Surrogate-model predictions

{"formula": "Si", "case": "P on a lattice site next to Na in an interstitial position (P_Si–Na_i)", "xc": "estimated HSE06", "Eb ((P_Si-Na_i) (q = 0) formed from P_Si (q = +1) + Na_i (q = +1) + 2 e⁻, positive = bound) [eV]": 0.07}
{"formula": "InP", "case": "diffusion of interstitial Mn, 3+ charge state", "xc": "surrogate r²SCAN", "migration barrier [eV]": 1.24}
{"formula": "BAs", "sg": "F-43m", "case": "Ti migration by the interstitial mechanism, zinc-blende, charge +2", "xc": "estimated r²SCAN", "migration barrier [eV]": 2.64}
{"formula": "4H-CSi", "case": "substitutional Cd on the Si site next to a Si vacancy (Cd_Si–V_Si)", "xc": "surrogate HSE06", "Eb ((Cd_Si-V_Si) (q = 0) formed from Cd_Si (q = 0) + V_Si (q = 0), positive = bound) [eV]": 1.48}
{"formula": "beta-Ga2O3", "sg": "C2/m", "case": "Fe on Ga's site next to Mo on Ga's site", "xc": "ML-HSE06", "remark": "shallow levels aren't counted", "(+2/+1) level's depth below the conduction band minimum [eV]": 2.04}
{"formula": "α-quartz O2Si", "sg": "No. 154", "case": "substitutional Te on the O site next to F in an interstitial position (Te_O–F_i)", "xc": "ML-HSE06", "remark": "shallow levels aren't counted", "(+1/0) level relative to the valence band maximum [eV]": 3}
{"formula": "α-Al2O3", "sg": "No. 167", "case": "substitutional Ca on the Al site next to substitutional In on the Al site (Ca_Al–In_Al)", "xc": "estimated HSE06", "remark": "shallow levels aren't counted", "(+2/+1) level relative to the valence band maximum [eV]": 0.21}
{"formula": "m-O2Zr", "case": "oxygen–zirconium divacancy (V_O–V_Zr)", "xc": "ML-HSE06", "remark": "shallow levels aren't counted", "(0/-2) level relative to the valence band maximum [eV]": 1.61}
{"formula": "baddeleyite-type HfO2", "case": "substitutional In on the Hf site next to an O interstitial (In_Hf–O_i)", "xc": "estimated HSE06", "remark": "shallow levels aren't counted", "donor ionization energy (+1/0) [eV]": 4.44}
{"formula": "ordered Hf0.5Zr0.5O2", "sg": "No. 7", "case": "substitutional Br on the O site next to substitutional Ta on the Zr site (Br_O–Ta_Zr), alloy with ordered site occupancy", "xc": "ML-estimated HSE06", "remark": "shallow levels aren't counted", "(+4/+2) level relative to the valence band maximum [eV]": 0.63}
{"formula": "alpha-quartz GeO2", "case": "substitutional Si on the Ge site next to substitutional Zn on the Ge site (Si_Ge–Zn_Ge)", "xc": "surrogate HSE06", "remark": "shallow levels aren't counted", "(-1/-2) level relative to the valence band maximum [eV]": 2.57}
{"formula": "AlN", "case": "substitutional Mn on the Al site next to substitutional Si on the Al site (Mn_Al–Si_Al)", "xc": "ML-HSE06", "Eb ((Mn_Al-Si_Al) (q = 0) formed from Mn_Al (q = -1) + Si_Al (q = +1), positive = bound) [eV]": 0.67}
{"formula": "bixbyite In2O3", "sg": "No. 206", "case": "substitutional Ge on the In site next to substitutional Lu on the In site (Ge_In–Lu_In)", "xc": "ML-estimated HSE06", "Eb (Fermi level in the middle of the gap, positive = bound) [eV]": 0.05}
{"formula": "hexagonal La2O3", "case": "diffusion of interstitial C, 2+ charge state", "xc": "ML-estimated HSE06", "migration barrier [eV]": 1.39}
{"formula": "h-BN", "sg": "No. 194", "case": "substitutional Cd on the B site next to O in an interstitial position (Cd_B–O_i)", "xc": "estimated HSE06", "Eb (Fermi level in the middle of the gap, positive = bound) [eV]": 0.81}
{"formula": "GaInO4Zn", "sg": "No. 10", "case": "substitutional Be on the Zn site next to substitutional Fe on the Zn site (Be_Zn–Fe_Zn), alloy with ordered site occupancy", "xc": "ML-estimated HSE06", "remark": "shallow levels aren't counted", "(+1/0) level relative to the valence band maximum [eV]": 2.18}
{"formula": "bixbyite O3Y2", "case": "diffusion of interstitial B, 3+ charge state", "xc": "ML-HSE06", "migration barrier [eV]": 2.13}
{"formula": "2H-Se2W", "case": "substitutional Cu on the W site next to substitutional Si on the W site (Cu_W–Si_W)", "xc": "estimated HSE06", "remark": "shallow levels aren't counted", "(-2/-3) level relative to the valence band maximum [eV]": 1.19}
{"formula": "GaN", "case": "substitutional Li on the Ga site next to substitutional W on the Ga site (Li_Ga–W_Ga)", "xc": "ML-HSE06", "Eb (Fermi level at the conduction band minimum, positive = bound) [eV]": 0.95}
{"formula": "beta-N4Si3", "case": "substitutional Be on the Si site next to a Si vacancy (Be_Si–V_Si)", "xc": "estimated HSE06", "remark": "shallow levels aren't counted", "(-5/-6) level relative to the valence band maximum [eV]": 4.27}
{"formula": "α-OSn", "sg": "No. 129", "case": "substitutional Na on the Sn site next to vanadium in an interstitial position", "xc": "ML-predicted HSE06", "Eb ((Na_Sn-vanadium_i) (q = +2) formed from Na_Sn (q = -1) + vanadium_i (q = +3), positive = bound) [eV]": 1.16}
{"formula": "AsGa", "case": "substitutional O on the As site next to vanadium in an interstitial position", "xc": "surrogate HSE06", "remark": "shallow levels aren't counted", "(+1/0) level relative to the valence band maximum [eV]": 0.64}
{"formula": "Ge", "case": "C on a lattice site next to Be in an interstitial position (C_Ge–Be_i)", "xc": "ML-HSE06", "Eb (neutral pair from neutral constituents, positive = bound) [eV]": 0.95}
{"formula": "rhombohedral AlLaO3", "sg": "No. 167", "case": "substitutional Y on the La site next to Na in an interstitial position (Y_La–Na_i)", "xc": "ML-HSE06", "Eb ((Y_La-Na_i) (q = +1) formed from Y_La (q = 0) + Na_i (q = +1), positive = bound) [eV]": 0.14}